Surrogate-model predictions

{"compound": "YAlO₃(110) on hexagonal BN(0001)", "method": "ML-r2SCAN+rVV10", "work of separation [J/m²]": 0.4}